# Surrogate-model predictions for possibly hypothetical materials

Calculations on GeTaO<sub>4</sub>F (P4/nnc) (T = 300 K) with ML-r2SCAN meta-GGA yield a median mean free path of heat-carrying phonons of 36.0 nm. Calculations on scandium difluoride (P2<sub>1</sub>/c) (T = 300 K) with ML-r2SCAN+U yield a median mean free path of heat-carrying phonons of 9.6 nm.